Sc2ZrGa4 in Immm
functional: ML-r2SCAN
ρ0λ product: 17.8 ×10⁻¹⁶ Ω m²

orthorhombic Fe1 Ni1 Pt1 in Imm2, No. 44
functional: ML-r2SCAN
ρ0λ product: 9.5 ×10⁻¹⁶ Ω m²

monoclinic Ge3 Se1 Te2 in C2/m, No. 12
functional: ML-r2SCAN
ρ0λ product: 502 ×10⁻¹⁶ Ω m²

YZnGe in P4/mmm
functional: ML-r2SCAN
ρ0λ product: 20.3 ×10⁻¹⁶ Ω m²

tetragonal Ni2 Ta1 Zn1 in P4/mmm, No. 123
functional: ML-r2SCAN
ρ0λ product: 9.1 ×10⁻¹⁶ Ω m²

tetragonal Co1 Ge1 Rh4 Zn2 in P4/mmm, No. 123
functional: ML-r2SCAN
ρ0λ product: 20.3 ×10⁻¹⁶ Ω m²

orthorhombic Al4 Ca1 Hf2 in Cmmm, No. 65
functional: ML-r2SCAN
ρ0λ product: 18.4 ×10⁻¹⁶ Ω m²

Fe2RhPt5 in Pbam
functional: ML-r2SCAN
ρ0λ product: 11.0 ×10⁻¹⁶ Ω m²